Estimates, from a fitted model

# ML-estimated melting temperature T_m [kelvin]; ML-estimated volume per atom [Å³]
SeIF: 431 27.6
AlNi2: 1498 11.57
Ni0.93S0.25Ti0.75: 1663 13.00
RbSeNO: 532 23.0
Sn4Te3Pb [I4/mcm]: 756 31.0
Nd6PtSn6S23: 1369 23.1
MgNd4Pt4: 1644 23.0
Hf0.27Ti0.73Se2: 1412 22.4
GeAu: 680 18.70
SrPdIn: 1209 24.8
ScBr3: 1009 30.5
KORb: 905 22.8
MoS1.74Se0.26: 1518 18.06
KBaH3: 1014 20.7
AgHg2Br5: 550 30.4
SnBrI: 541 33.7
In2FeTe4: 1029 32.1
Cs2MoI6: 806 41.7
CeB3: 2736 11.95
MnHgCu2O4: 1183 12.18
Hf2AgPdCl11: 688 26.1
YAg2: 1376 21.1
K0.05Cs0.95Cl [Fm-3m]: 909 38.9
Sc2AlI9: 714 39.5